Formula, Symmetry, Method, Remark, top zone-centre optical mode [cm⁻¹]
monoclinic CuGd2SiTe4O18, Pc, ML-r2SCAN+U, without LO-TO splitting, 880
monoclinic TiGa3O6, Cm, ML-r2SCAN+U, without LO-TO splitting, 763
monoclinic MgCaGe2O6, C2/c, ML-r2SCAN+U, without LO-TO splitting, 864
cubic SnPdMn, F-43m, ML-r2SCAN meta-GGA, without LO-TO splitting, 183
orthorhombic CdNaP, Pnma, ML-r2SCAN+rVV10, without LO-TO splitting, 275
tetragonal neptunium tetrafluoride, I4/mmm, ML-r2SCAN+rVV10, without LO-TO splitting, 539
rhombohedral Sb8Se3O9, R-3m, ML-r2SCAN+rVV10, without LO-TO splitting, 689
hexagonal InTeO4, P-6, ML-r2SCAN+U, without LO-TO splitting, 740
monoclinic BiAsN, Cm, ML-r2SCAN meta-GGA, without LO-TO splitting, 2111
orthorhombic TaMgSrN3, Cmcm, ML-r2SCAN meta-GGA, without LO-TO splitting, 858
trigonal BeTi7B8C2, P-3m1, ML-r2SCAN meta-GGA, without LO-TO splitting, 913
trigonal AlGeO3, P-31m, ML-r2SCANh, without LO-TO splitting, 833
monoclinic ReZn16P7N12O12, Cm, ML-r2SCAN meta-GGA, without LO-TO splitting, 1117
monoclinic boron sulfide, Cc, ML-r2SCAN+rVV10, without LO-TO splitting, 812
GeLa4Te7, P-3m1, ML-r2SCAN+rVV10, without LO-TO splitting, 154
monoclinic Ag2Pd2Mg3, C2/m, ML-r2SCAN meta-GGA, without LO-TO splitting, 269
Mg2Mn3O8, P63mc, ML-r2SCANh, without LO-TO splitting, 731
monoclinic BiInGdBrO4, C2/m, ML-r2SCAN meta-GGA, without LO-TO splitting, 592
monoclinic NbTi4SbO13, P2/m, ML-r2SCAN+U, without LO-TO splitting, 862
tetragonal LaNa2SbS4, I4/mmm, ML-HSEsol, without LO-TO splitting, 251
trigonal Ru2GdBa3O9, P-3m1, ML-r2SCAN meta-GGA, without LO-TO splitting, 751
monoclinic PbK2Te2, C2/c, ML-r2SCAN+rVV10, without LO-TO splitting, 136
cubic VGa3O6, Ia-3, ML-r2SCAN+U, without LO-TO splitting, 717
MgFeGe2O6, P-1, ML-r2SCAN+U, without LO-TO splitting, 828